Estimated by a model fitted to DFT

We ran ML-estimated r²SCAN+rVV10 on trigonal CaMg$_{2}$N$_{2}$ (0001) grown on orthorhombic YCrO$_{3}$ (110) and found that its ideal work of separation (W$_{sep}$) is 1.3 J m⁻².